{"compound": "Al6RbKO4N4(010) surface", "space_group": "C222", "method": "ML-r2SCAN+rVV10", "specific surface energy [J/m²]": 0.65}
{"compound": "Ga3Cr2Nb4C3(110) surface", "space_group": "C2/c", "method": "ML-DFT-PBEsol", "specific surface energy [J/m²]": 2.29}
{"compound": "Hf7CaBaO16(01-12) surface", "space_group": "R3", "method": "ML-DFT (r2SCAN)", "specific surface energy [J/m²]": 1.35}
{"compound": "Sn3NbTa6Hf2(031) surface", "space_group": "Cccm", "method": "ML-DFT (r2SCAN)", "specific surface energy [J/m²]": 1.97}
{"compound": "Sr10Ga4As2Se13", "space_group": "P21", "system": "(100) surface", "method": "ML-r2SCAN+rVV10", "specific surface energy [J/m²]": 0.61}
{"compound": "PtLaGe(0001) surface", "space_group": "P-62m", "method": "ML-DFT (r2SCAN)", "specific surface energy [J/m²]": 1.27}
{"compound": "NaSbAsPSe6(001) surface", "space_group": "C2", "method": "ML-r2SCAN+rVV10", "specific surface energy [J/m²]": 0.21}
{"compound": "IrYGe2(001) surface", "space_group": "Immm", "method": "ML-DFT (r2SCAN)", "specific surface energy [J/m²]": 1.29}